Provenance: each value below was estimated by a machine-learned model emulating the named method, and none was calculated or measured. Some random noise has been added.

For a defect pair in zinc-blende CdTe with an interstitial B atom next to interstitial O (remark: all defects neutral), we find the ML-estimated HSE06 defect-pair binding energy to be about 4.0 eV.
The ML-estimated HSE06 value of the pair dissociation energy (energy needed to split the neutral pair into isolated neutral defects) for the first-neighbour pair formed by a single Nb atom replacing Cu and the Ti_i defect in Cu2O is about 1.5 eV.
Here the neutral-pair binding energy (positive when the pair is more stable than its separate neutral parts) for interstitial Mo and an extra O atom between lattice sites in adjacent positions in the zinc-blende GaP lattice is given by ML-estimated HSE06 as 1.9 eV.
Modelling N substituting for O next to one Ni atom in place of a host Ti atom in anatase TiO2 with ML-estimated HSE06, one finds that the binding energy (cost of moving the two defects far apart, all species neutral) is about 0.4 eV.
What does ML-estimated HSE06 give for the neutral-pair binding energy (positive when the pair is more stable than its separate neutral parts) of a defect pair in tetragonal SrTiO3 with Mo at an interstitial site next to B at an interstitial site? 0.5 eV.
